Estimates from a network trained on simulations for known or invented materials (not simulated directly):

Within ML-r²SCAN, Ga1 In2 Sc9 (P4/mmm) is found to have an elastic tensor component C44 of 54.1 GPa.
SrMgPo2 (R-3m) was studied in ML-r2SCAN shifted to the HSE06 gap + SOC, where its refractive index in the long-wavelength limit equals 2.99.